# Estimates from a network trained on simulations for known or invented materials (not first-principles results)

Ca2Ga2O5 (010) (Ima2)/gallium selenide (0001) (P6_3/mmc) junction by ML-r²SCAN+rVV10 with HSE06 band edges => VBO (Ca2Ga2O5 − GaSe) -1.53 eV
lithium zinc phosphide (110) (F-43m)/zinc selenide (100) (F-43m) junction, lattice match 2 by ML-r²SCAN+rVV10 with HSE06 band edges => VBO (LiZnP − ZnSe) 0.86 eV
F-43m ZnS(110) on F-43m GaAs(110) by ML-r²SCAN+rVV10 with HSE06 band edges => VBO (ZnS − GaAs) -1.57 eV
Zn3Mo2O9 (001) (P2_1/m)/platinum disulfide (0001) (P-3m1) junction, lattice match 2 by ML-r²SCAN+rVV10 with HSE06 band edges => VBO (Zn3Mo2O9 − PtS2) -1.20 eV
P-3m1 Tm2O2S(01-11) on P-3m1 La2O3(0001), fit 2 by ML-r²SCAN+rVV10 with HSE06 band edges (remark: 4f levels left out) => VBO (Tm2O2S − La2O3) 1.08 eV
Ca3PN (110) (Pm-3m)/gallium nitride (10-10) (P6_3mc) junction by ML-r²SCAN+rVV10 with HSE06 band edges => VBO (Ca3PN − GaN) 2.14 eV
indium nitride (0001)A (P6_3mc)/ZnPdF6 (12-32) (R-3) junction by ML-r²SCAN+rVV10 with HSE06 band edges => VBO (InN − ZnPdF6) 2.11 eV
BiGaO3 (010) (Pcca)/tin dioxide (100) (P4_2/mnm) junction, lattice match 2 by ML-r²SCAN+rVV10 with HSE06 band edges => VBO (BiGaO3 − SnO2) 2.76 eV
cesium fluoride (100) (Fm-3m)/aluminum arsenide (110) (F-43m) junction by ML-r²SCAN+rVV10 with HSE06 band edges => VBO (CsF − AlAs) -1.89 eV
AgCd2GaS4 (100) (Pmn2_1)/calcium oxide (100) (Fm-3m) junction by ML-r²SCAN+rVV10 with HSE06 band edges => VBO (AgCd2GaS4 − CaO) 0.54 eV
Cmc21 SrBi2Ta2O9(100) on Pnma BaI2(001), fit 2 by ML-r²SCAN+rVV10 with HSE06 band edges => VBO (SrBi2Ta2O9 − BaI2) -1.60 eV
Ag5SbS4 (110) (Cmc2_1)/molybdenum disulfide (0001) (R3m) junction by ML-r²SCAN+rVV10 with HSE06 band edges => VBO (Ag5SbS4 − MoS2) -0.22 eV
F-43m VFeSb(110) on P3221 SiO2(10-11), fit 2 by ML-r²SCAN+rVV10 with HSE06 band edges => VBO (VFeSb − SiO2) 3.93 eV
NaHoS2 (10-14) (R-3m)/yttrium oxyfluoride (0001) (R-3m) junction by ML-r²SCAN+rVV10 with HSE06 band edges (remark: 4f levels left out) => VBO (NaHoS2 − YOF) 2.24 eV
I4/mmm Ba4As2O(101) on I4/mmm Ba2SnO4(001) by ML-r²SCAN+rVV10 with HSE06 band edges => VBO (Ba4As2O − Ba2SnO4) 2.75 eV
Ba4As2O (101) (I4/mmm)/tungsten diselenide (0001) (P6_3/mmc) junction by ML-r²SCAN+rVV10 with HSE06 band edges => VBO (Ba4As2O − WSe2) 0.98 eV
I4/mmm Ba2HfS4(001) on Fm-3m PbSe(110) by ML-r²SCAN+rVV10 with HSE06 band edges => VBO (Ba2HfS4 − PbSe) -1.10 eV
bismuth indate (100) (Pna2_1)/antimony trisulfide (100) (Pnma) junction by ML-r²SCAN+rVV10 with HSE06 band edges => VBO (BiInO3 − Sb2S3) -1.28 eV
R-3m RbLaO2(10-14) on Fd-3m ZnRh2O4(110) by ML-r²SCAN+rVV10 with HSE06 band edges => VBO (RbLaO2 − ZnRh2O4) -0.31 eV
gallium nitride (10-10) (P6_3mc)/yttrium scandate (110) (Pnma) junction by ML-r²SCAN+rVV10 with HSE06 band edges => VBO (GaN − YScO3) 1.35 eV
magnesium orthosilicate (101) (Pnma)/CZTS (001) (I-4) junction, lattice match 2 by ML-r²SCAN+rVV10 with HSE06 band edges => VBO (Mg2SiO4 − Cu2ZnSnS4) -2.50 eV
Pm-3m LaAlO3(100) on I41/a SrWO4(001) by ML-r²SCAN+rVV10 with HSE06 band edges => VBO (LaAlO3 − SrWO4) 1.84 eV
scandium oxide (110) (Ia-3)/indium sulfide (001) (I4_1/amd) junction by ML-r²SCAN+rVV10 with HSE06 band edges => VBO (Sc2O3 − In2S3) -1.31 eV
copper indium telluride (001) (I-42d)/praseodymium arsenide (100) (Fm-3m) junction by ML-r²SCAN+rVV10 with HSE06 band edges (remark: 4f levels left out) => VBO (CuInTe2 − PrAs) -0.01 eV
Pnma Sr2Sn(100) on P63mc ZnO(11-20) by ML-r²SCAN+rVV10 with HSE06 band edges => VBO (Sr2Sn − ZnO) 2.64 eV
bismuth indate (010) (Pna2_1)/cadmium sulfide (111)A (F-43m) junction by ML-r²SCAN+rVV10 with HSE06 band edges => VBO (BiInO3 − CdS) -0.48 eV
bismuth germanate (100) (I-43d)/alumina (0001) (R-3c) junction by ML-r²SCAN+rVV10 with HSE06 band edges => VBO (Bi4Ge3O12 − Al2O3) -0.06 eV
Bi2GeO5 (100) (Cmc2_1)/SrHg2N2 (0001) (P-3m1) junction by ML-r²SCAN+rVV10 with HSE06 band edges => VBO (Bi2GeO5 − SrHg2N2) -2.37 eV
SrMg2Sb2 (10-11) (P-3m1)/InGaP2 (100) (P-4m2) [zincblende (110)] junction by ML-r²SCAN+rVV10 with HSE06 band edges => VBO (SrMg2Sb2 − InGaP2) 0.51 eV
Sr3Sn2O7 (100) (Cmcm)/barium hexafluorosilicate (10-10) (R-3m) junction, lattice match 2 by ML-r²SCAN+rVV10 with HSE06 band edges => VBO (Sr3Sn2O7 − BaSiF6) 4.20 eV
Ba2ZrO4 (001) (I4/mmm)/tungsten ditelluride (0001) (P6_3/mmc) junction by ML-r²SCAN+rVV10 with HSE06 band edges => VBO (Ba2ZrO4 − WTe2) -0.40 eV
ScAl3C3 (0001) (P6_3/mmc)/zinc silicon arsenide (100) (I-42d) junction by ML-r²SCAN+rVV10 with HSE06 band edges => VBO (ScAl3C3 − ZnSiAs2) 0.43 eV